Formula	Theory	Remark	Formation energy [eV/atom]
amorphous Te₀.₆₇In₀.₂₄Se₀.₀₉	ML-r2SCAN+rVV10	a learned potential made the glass	-0.17
amorphous B67Si22Zn11 oxide	ML-r2SCAN+rVV10	a learned potential made the glass	-2.55
amorphous Se₀.₄Pb₀.₃₂Si₀.₂₈	ML-r2SCAN+rVV10	a learned potential made the glass	-0.28
amorphous Co₀.₉₂N₀.₀₅W₀.₀₃	ML-r2SCAN	a learned potential made the glass	0.15
amorphous Ta₀.₅₁Sc₀.₂₈Ti₀.₁₁La₀.₁O₂.₀₆	ML-r2SCAN+rVV10	a learned potential made the glass	-3.35
amorphous Fe₀.₅₇Zr₀.₁₉Mn₀.₁₄N₀.₁	ML-r2SCAN	a learned potential made the glass	-0.08
amorphous Zn₀.₅₉Ge₀.₃₅Ga₀.₀₆O₁.₃₈	ML-r2SCAN+rVV10	a learned potential made the glass	-1.68
amorphous Zn76Mg20In4 oxide	ML-r2SCAN+rVV10	a learned potential made the glass	-1.78
amorphous Ni₀.₇₃N₀.₂₄Ti₀.₀₃	ML-r2SCAN	a learned potential made the glass	0.08
amorphous Al58Pb22Si20 oxide	ML-r2SCAN+rVV10	a learned potential made the glass	-2.83
amorphous Mo27Pt59P14	ML-r2SCAN	a learned potential made the glass	-0.25
amorphous Hf₀.₈₆Y₀.₁₄O₁.₉₃	ML-r2SCAN+rVV10	a learned potential made the glass	-3.76
Co₀.₃₉B₀.₃₂Fe₀.₁₅Bi₀.₁₄ glass	ML-r2SCAN	a learned potential made the glass	0.12
amorphous aluminum silicon oxynitride (Si/(Al+Si) = 0.37, N/(N+O) = 0.08)	ML-r2SCAN+rVV10	a learned potential made the glass	-2.92
amorphous S₀.₄₈Sb₀.₃₄Te₀.₁₈	ML-r2SCAN+rVV10	a learned potential made the glass	-0.12
amorphous Si₀.₇Al₀.₂B₀.₁O₁.₈₅	ML-r2SCAN+rVV10	a learned potential made the glass	-2.95
Mg₀.₅₉As₀.₂₉Sn₀.₁₂ glass	ML-r2SCAN+rVV10	a learned potential made the glass	-0.36
amorphous P₀.₃₃As₀.₃₁Te₀.₂₁S₀.₁₅	ML-r2SCAN+rVV10	a learned potential made the glass	0.10
amorphous Zr₀.₄₉Nb₀.₃₁Ti₀.₂O₂.₁₆	ML-r2SCAN+rVV10	a learned potential made the glass	-3.33
amorphous Sb₀.₇₃Ga₀.₂₇ (mass density 2.283 g cm⁻³)	ML-r2SCAN+rVV10	a learned potential made the glass	0.18
amorphous Si43Sn41Ti16 oxide	ML-r2SCAN+rVV10	a learned potential made the glass	-2.46
amorphous W88Si9H3 at 2.803 g/cm³	ML-r2SCAN+rVV10	a learned potential made the glass	0.57
amorphous Al₀.₄₄Na₀.₃₉P₀.₁₇O₁.₂₈	ML-r2SCAN+rVV10	a learned potential made the glass	-2.81
amorphous Hf₀.₆₉Zn₀.₂₇Zr₀.₀₄O₁.₇₃	ML-r2SCAN+rVV10	a learned potential made the glass	-3.29
amorphous Ge93In7 oxide	ML-r2SCAN+rVV10	a learned potential made the glass	-1.69
amorphous Te₀.₃₉Ge₀.₃₇In₀.₁₈Ag₀.₀₆	ML-r2SCAN+rVV10	a learned potential made the glass	-0.01
amorphous GaInOx (Ga:In = 61:39)	ML-r2SCAN+rVV10	a learned potential made the glass	-1.92
glassy SnO2–Al2O3–In2O3–SiO2 (75.3 mol% SnO2, 12.9 mol% Al2O3, 4.7 mol% In2O3, 7.1 mol% SiO2)	ML-r2SCAN+rVV10	a learned potential made the glass	-2.09
amorphous zirconium silicon oxynitride (Si/(Zr+Si) = 0.33, N/(N+O) = 0.32)	ML-r2SCAN+rVV10	a learned potential made the glass	-2.75
amorphous Co74Zr17B9	ML-r2SCAN	a learned potential made the glass	-0.04
amorphous In63Hf24Nb13 oxide	ML-r2SCAN+rVV10	a learned potential made the glass	-2.47
Fe₀.₇₂Y₀.₂₅Cr₀.₀₃ glass	ML-r2SCAN	a learned potential made the glass	0.15